Machine-learning estimates, not calculations

We ran estimated r2SCAN+rVV10 on a ZrAl3 (001)/Bi2TeO5 (100) junction (remark: this method failed a lab check: work of separation) and found that its ideal work of separation is 1.01 J m⁻².
We ran estimated r2SCAN+rVV10 on P4/nmm BiOF(001) on Fm-3m GeTe(100) and found that its ideal work of separation is 0.36 J m⁻².